# Surrogate-model predictions

junction between Sr0.5Pb0.5HfO3 and PbZr0.75Sn0.25O3 on KTa0.5Nb0.5O3(001) by an ML model of a dielectric-dependent hybrid with spin–orbit coupling (remark: this method failed a lab check) → electron barrier from the first layer into the second -0.87 eV
junction between KTaO3 and KTaO3 on SrHf0.25Ti0.75O3(001) by an ML model of a dielectric-dependent hybrid with spin–orbit coupling (remark: this method failed a lab check) → electron barrier from the first layer into the second 0.02 eV
junction between β-Al1.25In0.5Ga0.25O3 and β-Al0.75Ga1.25O3 on β-Al0.5Ga1.5O3(−201) by an ML model of a dielectric-dependent hybrid with spin–orbit coupling (remark: this method failed a lab check) → electron barrier from the first layer into the second 0.02 eV
junction between β-In0.25Ga1.75O3 and β-Al0.75Ga1.25O3 on β-Al0.75In0.5Ga0.75O3(−201) by an ML model of a dielectric-dependent hybrid with spin–orbit coupling (remark: this method failed a lab check) → electron barrier from the first layer into the second 0.52 eV
junction between SrZrO3 and SrHf0.25Sn0.75O3 on AgTaO3(001) by an ML model of a dielectric-dependent hybrid with spin–orbit coupling (remark: this method failed a lab check) → electron barrier from the first layer into the second -0.49 eV
β-Al0.5In0.25Ga1.25O3/β-Al1.5In0.25Ga0.25O3 on β-AlIn0.5Ga0.5O3(010) by an ML model of a dielectric-dependent hybrid with spin–orbit coupling (remark: this method failed a lab check) → electron barrier from the first layer into the second 0.71 eV
PbTi0.25Ge0.75O3/LaScO3 on CaZr0.75Ti0.25O3(001) by an ML model of a dielectric-dependent hybrid with spin–orbit coupling (remark: this method failed a lab check) → electron barrier from the first layer into the second 2.78 eV
junction between KTa0.75Sb0.25O3 and Sr0.5Ca0.5Sn0.25Ti0.75O3 on YInO3(001) by an ML model of a dielectric-dependent hybrid with spin–orbit coupling (remark: this method failed a lab check) → electron barrier from the first layer into the second 0.09 eV
junction between NaTa0.25Sb0.75O3 and CaZr0.25Ti0.75O3 on CaHfO3(001) by an ML model of a dielectric-dependent hybrid with spin–orbit coupling (remark: this method failed a lab check) → electron barrier from the first layer into the second 0.70 eV
junction between Na0.5Ag0.5SbO3 and BaTiO3 on SrTiO3(001) by an ML model of a dielectric-dependent hybrid with spin–orbit coupling (remark: this method failed a lab check) → electron barrier from the first layer into the second 1.52 eV
β-Al0.75In0.25GaO3/β-Al0.75Ga1.25O3 on β-AlGaO3(001) by an ML model of a dielectric-dependent hybrid with spin–orbit coupling (remark: this method failed a lab check) → electron barrier from the first layer into the second 0.29 eV
β-Al0.5Ga1.5O3/β-Al1.5In0.5O3 on β-Al0.75Ga1.25O3(001) by an ML model of a dielectric-dependent hybrid with spin–orbit coupling (remark: this method failed a lab check) → electron barrier from the first layer into the second 0.35 eV
KTaO3/SrSnO3 on Ba0.5Pb0.5TiO3(001) by an ML model of a dielectric-dependent hybrid with spin–orbit coupling (remark: this method failed a lab check) → electron barrier from the first layer into the second 0.32 eV
junction between β-Al0.75In0.5Ga0.75O3 and β-Al0.25Ga1.75O3 on β-In0.5Ga1.5O3(001) by an ML model of a dielectric-dependent hybrid with spin–orbit coupling (remark: this method failed a lab check) → electron barrier from the first layer into the second -0.05 eV
junction between β-Al0.5In0.5GaO3 and β-In0.25Ga1.75O3 on β-Al1.25Ga0.75O3(001) by an ML model of a dielectric-dependent hybrid with spin–orbit coupling (remark: this method failed a lab check) → electron barrier from the first layer into the second -0.08 eV
junction between YInO3 and Sr0.5Pb0.5HfO3 on BaSnO3(001) by an ML model of a dielectric-dependent hybrid with spin–orbit coupling (remark: this method failed a lab check) → electron barrier from the first layer into the second 0.29 eV
junction between SrZr0.75Sn0.25O3 and Ca0.5Pb0.5ZrO3 on Ba0.5Sr0.5Zr0.25Hf0.75O3(001) by an ML model of a dielectric-dependent hybrid with spin–orbit coupling (remark: this method failed a lab check) → electron barrier from the first layer into the second -0.40 eV
junction between β-Al0.25In0.5Ga1.25O3 and β-Al1.5Ga0.5O3 on β-Al0.75In0.25GaO3(001) by an ML model of a dielectric-dependent hybrid with spin–orbit coupling (remark: this method failed a lab check) → electron barrier from the first layer into the second 1.44 eV
NaTa0.5Nb0.5O3/NaTa0.25Sb0.75O3 on BaHf0.5Sn0.5O3(001) by an ML model of a dielectric-dependent hybrid with spin–orbit coupling (remark: this method failed a lab check) → electron barrier from the first layer into the second -0.61 eV
junction between Sr0.5Ca0.5SnO3 and KTa0.75Nb0.25O3 on LaScO3(001) by an ML model of a dielectric-dependent hybrid with spin–orbit coupling (remark: this method failed a lab check) → electron barrier from the first layer into the second -0.44 eV
junction between PbZr0.25Ti0.75O3 and Ba0.5Ca0.5Hf0.75Ti0.25O3 on SrZr0.5Hf0.5O3(001) by an ML model of a dielectric-dependent hybrid with spin–orbit coupling (remark: this method failed a lab check) → electron barrier from the first layer into the second 0.93 eV
junction between La0.5Y0.5Al0.25Ga0.75O3 and BiAl0.25Sc0.75O3 on SrTi0.25Ge0.75O3(001) by an ML model of a dielectric-dependent hybrid with spin–orbit coupling (remark: this method failed a lab check) → electron barrier from the first layer into the second -1.79 eV
junction between LaLuO3 and LaGa0.5Sc0.5O3 on Ba0.5Sr0.5Zr0.75Sn0.25O3(001) by an ML model of a dielectric-dependent hybrid with spin–orbit coupling (remark: this method failed a lab check) → electron barrier from the first layer into the second -0.66 eV
junction between β-Al0.75Ga1.25O3 and β-Al0.25In0.25Ga1.5O3 on β-Ga2O3(010) by an ML model of a dielectric-dependent hybrid with spin–orbit coupling (remark: this method failed a lab check) → electron barrier from the first layer into the second -0.78 eV